Estimated by a model fitted to DFT

Pm-3m Ti₃InN (100) with an I4₁md NbP (001) overlayer / ML-r2SCAN+rVV10 / work of separation: 3.7 J/m²
Ir (111)/Si-terminated La₂SiO₅ (010) interface / ML-r2SCAN+rVV10 (remark: this method failed a lab check: a work of adhesion's change between two substrates) / work of separation: 1.1 J/m²
R-3m CdCl₂ (0001) with an I4/m Nb₂₁S₈ (100) overlayer / ML-r2SCAN+rVV10 (remark: this method failed a lab check: work of separation) / work of separation: 0.5 J/m²
P63/mmc Ta2AlC(0001) on F-43m InP(110) / ML-r2SCAN+rVV10 (remark: this method failed a lab check: work of separation) / work of separation: 3 J/m²
Pm-3m ThTe(111) on Fm-3m PrH2(111) / ML-r2SCAN+rVV10 / work of separation: 1.3 J/m²
C2221 BaNb2O6(001) on P42/mnm TiO2(100) / ML-r2SCAN+rVV10 / work of separation: 0.7 J/m²
P63/mmc Ru(10-10) on Fd-3m LuIr2(111) / ML-r2SCAN+rVV10 / work of separation: 4.7 J/m²
Fd-3m YRh₂ (111) with a Pm-3m TbHg (111) overlayer / ML-r2SCAN+rVV10 / work of separation: 3.9 J/m²
P6/mmm ScB₂ (10-11) with a Fm-3m HgPo (100) overlayer / ML-r2SCAN+rVV10 / work of separation: 1.8 J/m²
Fm-3m CaF₂ (111) with a F-43m BAs (111)A overlayer / ML-r2SCAN+rVV10 / work of separation: 0.4 J/m²
Immm Rb2PtS2(001) on Pnma Ca2Si(100) / ML-r2SCAN+rVV10 / work of separation: 0.7 J/m²
Fm-3m Cs₂PtCl₆ (111) with a Cmcm YGe₃ (021) overlayer / ML-r2SCAN+rVV10 (remark: this method failed a lab check: work of separation) / work of separation: 0.4 J/m²